triclinic K3CoO3 in P-1, triclinic, for T = 300 K by ML-r²SCAN+U → median mean free path of heat-carrying phonons 10.2 nm
perovskite YVO3 in Pnma, orthorhombic by ML-r²SCAN+rVV10 → crystal binding energy relative to isolated atoms 6.89 eV atom⁻¹
monoclinic NH4(HF)7F in P21/c, monoclinic by ML-r²SCAN+rVV10 → pressure coefficient of the band gap dE_g/dP 144 meV/GPa
CaAl3Zn5S9 in P-1 by ML-r²SCAN shifted to the HSE06 gap + SOC → optical anisotropy Δn in the long-wavelength limit 0.064
tetragonal KLi3SiO4 in I41/a, tetragonal by ML-r2SCAN → effective electron mass in the c direction 0.56 m_e
orthorhombic SnGe2SSe2 in Cmc21, orthorhombic by ML-r²SCAN+rVV10 → m_h* along c 0.77 m_e
triclinic Ti6Pb5Pt in P-1, triclinic by ML-r2SCAN → ρλ figure of merit along the worst transport axis 49.7 ×10⁻¹⁶ Ω m²
trigonal ScIn2TaO6 in P312, trigonal, (11-22) face by ML-r2SCAN → height of occupied surface states above the valence-band maximum (VBM) 0.232 eV
AsOsSe in P21/c by ML-r2SCAN → C66 122.7 GPa
tetragonal YMgPd4Ga2 in P4/mmm, tetragonal by ML-r2SCAN → R_min at the reflectivity dip 37.4 %
SrGeSi2O7 in Cmcm by ML-r2SCAN → IR intensity summed over all modes 7717 km/mol
tetragonal Al2FeTiO6 in P4mm, tetragonal by ML-r2SCAN → m_h (∥ ab) 14.4 m_e